Output of a DFT surrogate for known or invented materials:

Within ML-r2SCAN, SrIn2Zn9 in R-3m is found to have an elastic stiffness constant C11 of 97 GPa.
Y2PbAs in Cmcm was studied in ML-r²SCAN+rVV10, where its elastic stiffness constant C11 equals 133 GPa.